Machine-learning estimates for materials that may not exist (not simulated directly).

K0.5Ag0.5NbO3/PbSnO3 interface (substrate: KTa0.75Nb0.25O3(001)) / an ML model of a dielectric-dependent hybrid + spin-orbit coupling (remark: this method failed a lab check) / electron barrier from the first layer into the second 0.6 eV
PbSi3O8 [Cmmm] / ML-r²SCAN / formation energy -2.3 eV/atom
Ru(10-11)–WSSe monolayer (S side down) interface / ML-r²SCAN+rVV10 with HSE06 band edges (remark: this method failed a lab check) / electron barrier 0.7 eV
Na3TeCl7 [Cm] / ML-r²SCAN+rVV10 / hole mass 5 m_e
Ac3SSe2 [Immm] / ML-r²SCAN / resistivity at 300 K 22 μΩ cm
LiRh3 [P6_3/mmc] / ML-PBEsol / estimated band gap 0.0 eV
Re(0001) bonded to LiF(001) / ML-r²SCAN+rVV10 (remark: this method failed a lab check) / work of separation 0.4 J/m²
Hf5In2B2C [C2/c] / ML-r²SCAN / resistivity at 300 K 36 μΩ cm
Cu2WGe2 [P4/mbm], (111) surface / ML-r²SCAN / surface energy 1.1 J/m2
BaPt4Bi12 [Im-3], (211) slab / ML-r²SCAN+rVV10 / surface energy 0.7 J/m2
LiCdAlP2 [I2_12_12_1], substitutional silver on the aluminum site / ML-r²SCAN+rVV10 with HSE06 band edges (remark: further charges may be stable) / transition level above valence band (0/-1) 0.6 eV
amorphous Ge43S49Sn8 / ML-r²SCAN with HSE06's shift (remark: a learned potential made the glass; this method failed a lab check) / estimated Tauc gap 0.9 eV